Estimates from a network trained on simulations for materials that may not exist.

Pd3Ba2O4F2 (I4/mmm, no. 139) / ML-DFT-r2SCAN / vibrational Helmholtz free energy at 1000 K: -314 meV atom⁻¹
ZnTa4Ge3O17 (P-1, no. 2) / ML-DFT-r2SCAN / vibrational Helmholtz free energy at 1000 K: -192 meV atom⁻¹
Cr2TeO3F2 (Pnma, no. 62) / ML-r²SCAN+U / vibrational Helmholtz free energy at 1000 K: -229 meV atom⁻¹
Sc2Mg2GeB2O10 (Pm, no. 6) / ML-r²SCAN+U / vibrational Helmholtz free energy at 1000 K: -128 meV atom⁻¹
Na6P4Pd3S6O34 (C2221, no. 20) / ML-DFT-r2SCAN / vibrational Helmholtz free energy at 1000 K: -174 meV atom⁻¹
BaMgNi(PO4)2 (P-1) / ML-r²SCAN+U / vibrational Helmholtz free energy at 1000 K: -174 meV atom⁻¹
MoYLa2S6 (P21/c, no. 14) / ML-r²SCAN+U / vibrational Helmholtz free energy at 1000 K: -372 meV atom⁻¹
AlRe3 (Pm-3n, no. 223) / ML-DFT-r2SCAN / vibrational Helmholtz free energy at 1000 K: -363 meV atom⁻¹